Machine-learning estimates, not calculations

- cubic SrMg(100)/C15 YNi2(111) junction: ML-predicted r2SCAN+rVV10 work of separation W_sep 2.51 J m⁻²
- trigonal Ti3O(0001)/bcc Nb(110) junction: ML-predicted r2SCAN+rVV10 work of separation W_sep 4.39 J m⁻²
- CuAu(101)/Ta-terminated tungsten carbide-type TaN(10−11) interface: ML-predicted r2SCAN+rVV10 (remark: this method has passed no lab check, and failed one on pairs that react) work of separation W_sep 3.51 J m⁻²
- Sr(001)/VN(110) interface: ML-predicted r2SCAN+rVV10 (remark: this method has passed no lab check, and failed one on pairs that react) work of separation W_sep 2.21 J m⁻²
- bcc W(110)/perovskite LaLuO3(100) junction: ML-predicted r2SCAN+rVV10 (remark: this method failed a lab check: work of separation) work of separation W_sep 1.96 J m⁻²
- fcc Pt(100)/hexagonal CaAgAs(10-10) junction: ML-predicted r2SCAN+rVV10 (remark: this method failed a lab check: work of separation) work of separation W_sep 3.18 J m⁻²
- cubic Nb3Pt(110)/scheelite-type CaZnF4(001) junction: ML-predicted r2SCAN+rVV10 (remark: this method failed a lab check: work of separation) work of separation W_sep 1.79 J m⁻²
- cubic GeTe(110)/cubic ScF3(110) junction: ML-predicted r2SCAN+rVV10 work of separation W_sep 0.43 J m⁻²
- Fm-3m TaN(100) on P42/mnm GeO2(100): ML-predicted r2SCAN+rVV10 (remark: this method failed a lab check: work of separation) work of separation W_sep 2.39 J m⁻²
- Ca(001)/MoSi-terminated Mo3Si(001) interface: ML-predicted r2SCAN+rVV10 (remark: this method has passed no lab check, and failed one on pairs that react) work of separation W_sep 2.23 J m⁻²
- D03 LaMg3(100)/cubic HfC(100) junction: ML-predicted r2SCAN+rVV10 work of separation W_sep 2.16 J m⁻²
- fcc Au(111)/cubic Pd3Sn(100) junction: ML-predicted r2SCAN+rVV10 work of separation W_sep 2.92 J m⁻²
- rhombohedral Bi(01-12)/fcc Pd(100) junction: ML-predicted r2SCAN+rVV10 work of separation W_sep 2.7 J m⁻²
- rhombohedral Y2C(10-14)/cubic SrF2(111) junction: ML-predicted r2SCAN+rVV10 (remark: this method failed a lab check: work of separation) work of separation W_sep 0.75 J m⁻²
- cubic Ti2C(100)/cubic CoSi(100) junction: ML-predicted r2SCAN+rVV10 work of separation W_sep 3.94 J m⁻²
- cubic TaC(100)/rhombohedral HgIn(11-20) junction: ML-predicted r2SCAN+rVV10 work of separation W_sep 1.16 J m⁻²
- bcc Mo(110)/marcasite-type CuSe2(010) junction: ML-predicted r2SCAN+rVV10 work of separation W_sep 3.32 J m⁻²
- pyrite-type PdAs2(100)/tetragonal Ni3P(110) junction: ML-predicted r2SCAN+rVV10 work of separation W_sep 1.97 J m⁻²
- zinc-blende AlSb(110)/orthorhombic Ca2Ge(100) junction: ML-predicted r2SCAN+rVV10 work of separation W_sep 0.89 J m⁻²
- R-3c LaCuO3(01-12) on P-43m Cu3VS4(110): ML-predicted r2SCAN+rVV10 (remark: this method failed a lab check: work of separation) work of separation W_sep 1.1 J m⁻²
- hexagonal WC(11-20)/A15 Nb3Au(110) junction: ML-predicted r2SCAN+rVV10 work of separation W_sep 5 J m⁻²
- cubic ScB12(100)/cubic YB12(100) junction: ML-predicted r2SCAN+rVV10 work of separation W_sep 5.37 J m⁻²
- tetragonal MgF2(110)/half-Heusler LiZnN(100) junction: ML-predicted r2SCAN+rVV10 work of separation W_sep 0.6 J m⁻²
- TiSi2(010) [Cmcm]/cubic LaCd(100) junction: ML-predicted r2SCAN+rVV10 work of separation W_sep 2.83 J m⁻²